# Neural-network predictions for known or invented materials (not simulated directly)

When MgCdS₂ in Cm (at 300 K) is calculated with ML-r2SCAN meta-GGA, the κ-weighted median phonon speed is 2.32 km s⁻¹.
When GdAs3O9 in C2/m is calculated with ML-r2SCAN and PBEsol, the electronic part of the polarisability (αel) is 18.5 Å³ per formula unit.
When Hg₂CdBe₂Te₅ in Pmc2₁ is calculated with ML-r2SCAN+rVV10, the Debye temperature θD from the average phonon frequency is 300 K.
When C₁₆H₁₃As₃O₂ in Cm is calculated with ML-r2SCAN+rVV10, the gap to the next-higher conduction band is 0.05 eV.
We ran ML-r2SCAN meta-GGA on Mg₂Y in Fd-3m and found that its wavelength of the reflectance dip is 546 nm.
We ran ML-r2SCAN+rVV10 shifted to the HSE06 gap on GaSe₂ in P-1 and found that its Δn at 589 nm is 0.63.
When VSeO₃ in P2₁/c (at 300 K) is calculated with ML-r2SCAN+rVV10, the median mean free path of heat-carrying phonons is 21.7 nm.
When Ge3Te2 in P21/m is calculated with ML-r2SCAN meta-GGA, the density of states at the Fermi level with spin-orbit coupling is 0.065 per eV per atom.